A fitted model's guesses.

NiV₄(PO₄)₆ (P1̄) by ML-r²SCAN+U (remark: without LO-TO splitting) -> highest-frequency Γ mode without LO–TO splitting 1242 1/cm
TiY₃ (I4/mmm) by ML-r2SCAN (remark: without LO-TO splitting) -> highest-frequency Γ mode without LO–TO splitting 171 1/cm
K₂CdSnTeSeO₂ (Cm) by ML-r²SCANh (remark: without LO-TO splitting) -> highest-frequency Γ mode without LO–TO splitting 636 1/cm
Rb₆Si₁₀O₂₃ (P6̄2m) by ML-r2SCAN (remark: without LO-TO splitting) -> highest-frequency Γ mode without LO–TO splitting 1218 1/cm
Cu3ZrO5 (P2/c) by ML-r2SCAN (remark: without LO-TO splitting) -> highest-frequency Γ mode without LO–TO splitting 682 1/cm
Ca₃Ni₂Ge₆SbRh₄ (I4/mmm) by ML-r2SCAN (remark: without LO-TO splitting) -> highest-frequency Γ mode without LO–TO splitting 275 1/cm
DyNbO4 (P2/c) by ML-r²SCAN0 (remark: without LO-TO splitting) -> highest-frequency Γ mode without LO–TO splitting 830 1/cm
Ba₃ScRhO₆ (R3̄c) by ML-r2SCAN (remark: without LO-TO splitting) -> highest-frequency Γ mode without LO–TO splitting 569 1/cm
SrMn4O8 (R-3m) by ML-r2SCAN (remark: without LO-TO splitting) -> highest-frequency Γ mode without LO–TO splitting 607 1/cm
Na₂SiO₃ (C2/c) by ML-r2SCAN (remark: without LO-TO splitting) -> highest-frequency Γ mode without LO–TO splitting 1070 1/cm
PdS₂ (P3̄m1) by ML-r²SCAN+rVV10 (remark: without LO-TO splitting) -> highest-frequency Γ mode without LO–TO splitting 380 1/cm
Ag₂Ni(MoO₄)₂·2H₂O (P1̄) by ML-r²SCAN+U (remark: without LO-TO splitting) -> highest-frequency Γ mode without LO–TO splitting 3321 1/cm